Rough figures, taken from calculations and perturbed at random

Compound, Space group, System, Functional, Remark, Result
wurtzite GaN, "P63mc, #186", N–B defect pair (N_i–B_Ga), approximate hybrid DFT (HSE06), -, transition level above valence band (+2/+1) 0.98 eV
c-Si, -, Sn–Ga defect pair (Sn_Si–Ga_Si), approximate hybrid DFT (HSE06), -, binding energy (positive if they attract) (Ga_Si(-1) + Sn_Si(0) + h⁺ → Ga_Si–Sn_Si(0)) 0.44 eV
beta-Si3N4, -, H–vacancy defect pair (H_i–Va_N), approximate hybrid DFT (HSE06), -, binding energy (positive if they attract) (v_N(-2) + H_i(-1) → v_N–H_i(-3)) 0.51 eV
ordered Hf0.5Zr0.5O2, "Pc, #7", "Y–Ta defect pair (Y_Hf–Ta_Hf), modeled as an ordered alloy", approximate hybrid DFT (HSE06), -, binding energy (positive if they attract) (Ta_Hf(+1) + Y_Hf(0) → Ta_Hf–Y_Hf(+1)) 0.2 eV
beta-Ga2O3, C2/m, In on Ga's site next to Zr on Ga's site, approximate hybrid DFT (HSE06), -, binding energy (positive if they attract) (Fermi level at the conduction band's bottom) 0.01 eV
θ-Al2O3, C2/m, Mg on Al's site next to interstitial H, approximate hybrid DFT (HSE06), -, transition level above valence band (+1/0) 0.15 eV
monoclinic HfO2, -, H–F defect pair (H_i–F_i), approximate hybrid DFT (HSE06), F_i–H_i can rearrange into a lower defect; the host may rearrange around F_i(0); F_i can rearrange into a lower defect, binding energy (positive if they attract) (between neutral defects) 4.82 eV
4H-SiC, -, O–Sc defect pair (O_i–Sc_Si), approximate hybrid DFT (HSE06), -, transition level above valence band (+1/0) 0.37 eV